Learned estimates of DFT results (not simulated directly).

Compound	Space group	Theory	Static dielectric constant
strontium titanate	C2/c	ML-r2SCAN meta-GGA	12.3
Ag$_{2}$Cu(NO$_{3}$)$_{4}$	P312	ML-r2SCAN meta-GGA	7.5
hafnium antimonide Hf$_{3}$Sb$_{4}$	I$\bar{4}$3d	ML-r²SCAN and r²SCAN+rVV10	42.2
La$_{2}$Mn$_{2}$AlPdO$_{10}$	P2$_{1}$/c	ML-r²SCAN+U and HSE06	18.8
CaIn4Ag2Se8	Cmce	ML-r2SCAN meta-GGA	12.6
Sr2Ge4O9F2	C2/m	ML-r2SCAN meta-GGA	11.0
lithium titanium tin oxide Li$_{6}$TiSn$_{2}$O$_{9}$	Ama2	ML-r2SCAN meta-GGA	14.4
Ba2LaBiO6	R-3	ML-r2SCAN meta-GGA	25.7
Al$_{3}$Si$_{4}$Sb$_{3}$	Pca2$_{1}$	ML-r²SCAN and r²SCAN+rVV10	12.9
CaMgScAgO4	I-4m2	ML-r2SCAN meta-GGA	21.2
strontium zirconium oxide Sr$_{4}$ZrO$_{6}$	R$\bar{3}$c	ML-PBEsol+U	21.9
Ga$_{3}$Si$_{2}$Ag$_{3}$GeS$_{12}$	P2$_{1}$/c	ML-r2SCAN meta-GGA	8.7
magnesium calcium oxide MgCa$_{9}$O$_{10}$	P$\bar{1}$	ML-r²SCAN+U, with HSE06's ε∞	15.4
Ba$_{3}$Zr$_{3}$PO$_{10}$	P2$_{1}$2$_{1}$2$_{1}$	ML-r2SCAN meta-GGA	26.1
calcium magnesium selenide Ca$_{2}$MgSe$_{3}$	P$\bar{3}$c1	ML-r2SCAN meta-GGA	13.2
sodium lanthanum selenide NaLaSe$_{2}$	R$\bar{3}$m	ML-r²SCAN and r²SCAN+rVV10	13.6
RaGa$_{2}$B$_{2}$O$_{7}$	Cmcm	ML-r2SCAN meta-GGA	8.4
radium oxide RaO$_{2}$	Pnma	ML-r2SCAN meta-GGA	16.1
Ga$_{24}$TiGe$_{5}$O$_{48}$	P2/m	ML-r²SCANh	12.5
Ac3ONSe2	P4/mmm	ML-r2SCAN meta-GGA	24.3
titanium lead oxide TiPbO$_{4}$	P222	ML-r2SCAN meta-GGA	52.2
Ra3SrGa3FeO10	P3m1	ML-HSE06 hybrid DFT	16.2
Nb$_{3}$AsP$_{6}$O$_{24}$	R3	ML-r2SCAN meta-GGA	16.4
lanthanum vanadium gallium oxide La$_{3}$VGa$_{4}$O$_{12}$	R$\bar{3}$	ML-r²SCANh	27.5